Estimated by a model fitted to DFT

rhombohedral Bi (0001)/trigonal MgBr2 (0001) interface
functional: ML-r2SCAN+rVV10
remark: this method failed a lab check: work of separation
work of separation W_sep: 0.22 J m-2

cubic NaBr (100)/cubic CsAu (110) interface
functional: ML-r2SCAN+rVV10
work of separation W_sep: 0.32 J m-2

tetragonal FePd (001)/tetragonal In (110) interface
functional: ML-r2SCAN+rVV10
work of separation W_sep: 2.7 J m-2

Cmcm HfGe2(010) on Im-3m W(100)
functional: ML-r2SCAN+rVV10
work of separation W_sep: 4.26 J m-2

hexagonal Nb3Te4 (10-10)/tetragonal TiGa3 (001) interface
functional: ML-r2SCAN+rVV10
work of separation W_sep: 1.64 J m-2

cubic RuGe (100)/monoclinic YTaO4 (11-1) interface
functional: ML-r2SCAN+rVV10
work of separation W_sep: 0.98 J m-2

hexagonal Ru2B3 (10-12)/tetragonal YSi2 (001) interface
functional: ML-r2SCAN+rVV10
work of separation W_sep: 3.81 J m-2

tetragonal Nb3B2 (110)/hexagonal TaGe2 (0001) interface
functional: ML-r2SCAN+rVV10
work of separation W_sep: 4.17 J m-2

Pnma Co2Si(001) on Fm-3m Al(110)
functional: ML-r2SCAN+rVV10
work of separation W_sep: 3.59 J m-2

Pm-3m ThRh3(100) on I-4 Zr3Te(100)
functional: ML-r2SCAN+rVV10
work of separation W_sep: 4.67 J m-2

hexagonal Zr (0001)/orthorhombic Ag2SO4 (001) interface
functional: ML-r2SCAN+rVV10
remark: this method failed a lab check: work of separation
work of separation W_sep: 3.41 J m-2

R-3m YOF(0001) on P63mc ZnO(0001)A
functional: ML-r2SCAN+rVV10
work of separation W_sep: 1.01 J m-2

cubic Mo3Ga (110)/tetragonal SrMoO4 (112) interface
functional: ML-r2SCAN+rVV10
remark: this method failed a lab check: work of separation
work of separation W_sep: 1.5 J m-2

R-3m BaNiF6(11-20) on Pnnm RuSb2(010)
functional: ML-r2SCAN+rVV10
work of separation W_sep: 1.29 J m-2

cubic Al (110)/hexagonal LaCu2 (10-11) interface
functional: ML-r2SCAN+rVV10
work of separation W_sep: 2.47 J m-2

cubic MgAg (110)/tetragonal SnO2 (110) interface
functional: ML-r2SCAN+rVV10
remark: this method failed a lab check: work of separation
work of separation W_sep: 1.96 J m-2

cubic LaMg (111)/cubic ZrIr3 (111) interface
functional: ML-r2SCAN+rVV10
work of separation W_sep: 3.72 J m-2

Ir (001) deposited on Y-ended YB2 (0001)
functional: ML-r2SCAN+rVV10
remark: this method has passed no lab check, and failed one on pairs that react
work of separation W_sep: 5.28 J m-2

Ir(111) on LaScO3(100) (orthorhombic perovskite structure)
functional: ML-r2SCAN+rVV10
remark: this method failed a lab check: a work of adhesion's change between two substrates
work of separation W_sep: 1.62 J m-2

CoAl (110) deposited on Al2SiO5 (001)
functional: ML-r2SCAN+rVV10
remark: this method failed a lab check: a work of adhesion's change between two substrates
work of separation W_sep: 1.1 J m-2

P212121 ZnO2H2(001) on C2/c ZnSiO3(110)
functional: ML-r2SCAN+rVV10
work of separation W_sep: 1.24 J m-2

tetragonal TiGa3 (001)/W (100) [Pm-3n] interface
functional: ML-r2SCAN+rVV10
work of separation W_sep: 4.64 J m-2

P4/mmm NbRu(111) on I4/mmm Gd2BiO2(101)
functional: ML-r2SCAN+rVV10
work of separation W_sep: 2.72 J m-2

cubic Al (100)/cubic GaAs (110) interface
functional: ML-r2SCAN+rVV10
remark: this method failed a lab check: work of separation
work of separation W_sep: 1.14 J m-2

tetragonal ZrH2 (101)/hexagonal LaCu2 (0001) interface
functional: ML-r2SCAN+rVV10
work of separation W_sep: 2.23 J m-2

Fm-3m PaAs(100) on Fdd2 Y3Ge5(001)
functional: ML-r2SCAN+rVV10
work of separation W_sep: 1.55 J m-2

cubic InTe (100)/orthorhombic HfGe2 (010) interface
functional: ML-r2SCAN+rVV10
work of separation W_sep: 1.1 J m-2

orthorhombic CaAg (001)/cubic RhSi (110) interface
functional: ML-r2SCAN+rVV10
work of separation W_sep: 2.13 J m-2

cubic Pt (100)/hexagonal Ti2GaC (0001) interface
functional: ML-r2SCAN+rVV10
work of separation W_sep: 6.89 J m-2

tetragonal Ta3B2 (100)/cubic TaIr3 (110) interface
functional: ML-r2SCAN+rVV10
work of separation W_sep: 5.59 J m-2

cubic TiIr3 (110)/cubic LaAlO3 (110) interface
functional: ML-r2SCAN+rVV10
remark: this method failed a lab check: work of separation
work of separation W_sep: 2.48 J m-2

TaN (10-10) [P-62m]/orthorhombic NaAlF4 (010) interface
functional: ML-r2SCAN+rVV10
remark: this method failed a lab check: work of separation
work of separation W_sep: 0.92 J m-2